Predictions of a model fitted to DFT for known or invented materials (not simulated directly).

When SiBAlOxNy glass (Si:B:Al = 56:22:22, O:N = 36:64) is calculated with ML-r2SCAN (remark: a learned potential made the glass), the static dielectric constant is 7.25.